Estimates, from a fitted model

compound | ML-estimated forbidden gap [eV]
P4 Rh1, 0.43
O12 Ti3 Y4, 3.79
P1 S4 Tm1 (#72), 2.96
NaCo0.8Ni0.2O2.058, 1.28
Tl<sub>2</sub>In<sub>0.75</sub>GaBi<sub>0.25</sub>Te<sub>4</sub>, 0.75
Fe1 Na1 O6 Se2, 2.57
Si5Ge(HgS3)4, 2.68
Rb<sub>0.4</sub>Cs<sub>1.6</sub>PdSe<sub>8</sub>, 1.49
Ba2 Hg1 S3, 2.43
Ga7Sb3As4, 0.78
Ca2 H10 Mg3 (#12), 3.95
Cl1 Hg2 N1, 2.21
Hf1 I6 Li2, 2.73
FeGa<sub>2.7</sub>Al<sub>0.3</sub>, 0.39
H3 Li1 O7 P2, 7.76
H4 Li2 O8 W1 Zr1, 4.12
Cu<sub>2.97</sub>Ag<sub>0.03</sub>NPd<sub>0.175</sub>, 1.25
O4 Ru1 V1, 0.46
Ag2 Hg1 Sn1 Te4, 0.33
Sc<sub>0.99</sub>La<sub>0.01</sub>AsO<sub>4</sub>, 5.58
CsCoBr<sub>2.62</sub>F<sub>0.38</sub>, 3.02
Al<sub>0.1</sub>Ga<sub>0.9</sub>Sb, 0.84
KCeCdSe3, 2.28
Ba1.97Sn0.03As2Se5, 1.43
P1 Pb1 Te3, 0.79
PbZr0.8Ti0.2O3, 3.70
Co3 Ge3 O15 Sr4, 2.14
B<sub>0.02</sub>Sc<sub>0.98</sub>TlSe<sub>2</sub>, 0.94
Co0.9Ni0.1TiO3, 2.25
Rb3Li2GaW4O16, 4.15
Mg1 Pr2 S4 (#220), 2.70
Ta<sub>0.2</sub>N<sub>0.8</sub> (#229), 1.74